Estimates, from a fitted model

Columns: ML-estimated band gap [eV]; ML-estimated bulk modulus [GPa]; ML-estimated H_V [GPa]; ML-estimated modulus of rigidity [GPa]
SrMgSnS4 | 2.64 39.6 2.4 20.4
Sr₂Al₀.₉Ga₀.₁NbO₆ | 3.93 168 13 98
rubidium sodium indium iodide Rb₂NaInI₆ | 2.16 12.3 0.68 5.5
molybdenum bismuth oxide MoBiO₅ | 2.79 47.2 3.5 28.3
R3m As4Pb8.64Ba0.36S15 | 1.67 28.6 0.71 13.0
InSiAgS₄ | 2.89 39.6 2.8 17.9
Mg0.1Pd0.9Se6F2 | 1.58 19.1 1.4 10.3
strontium lanthanum aluminum sulfide SrLaAlS₄ | 3.51 52 3.0 26.9
Ca₃Cu₃P₄S₁₆ | 2.59 38.6 2.7 18.5
CsSb₃Au | 0.64 28.5 1.7 13.2
Y₇O₅F₁₁ | 7.78 123 5.2 62
P-1 RbTbTi3O8 | 3.19 104 7.5 52
La₂GeS₄.₆O₀.₄ | 2.76 64 3.6 28.9
SrTa₂As₂O₁₁ | 3.81 65 6.1 44.3
Zn₀.₆Mg₁.₄AgAlS₄ | 3.50 66 2.6 22.1
gold chromium indium sulfide AuCr₀.₇₅In₀.₂₅S₂ | 1.29 75 2.7 28.5